Estimated by a model fitted to DFT

Task: estimate the surrogate r2SCAN result for Fe migration by the interstitial mechanism in HfO2 (P21/c) (monoclinic, charge +3).
Answer: migration barrier 3.27 eV